{"compound": "Ca2 Mn6 Pd1", "space_group": "P3̄m1", "method": "ML-r²SCAN", "T_Debye [K]": 317}
{"compound": "Ga2 Mg1 Zn8", "space_group": "C2/m", "method": "ML-r²SCAN", "T_Debye [K]": 230}
{"compound": "Co9 Sb2 Si1", "space_group": "P4/mmm", "method": "ML-r²SCAN", "T_Debye [K]": 438}
{"compound": "B2 Ni1 Ru1 Ta1", "space_group": "Imm2", "method": "ML-r²SCAN", "T_Debye [K]": 572}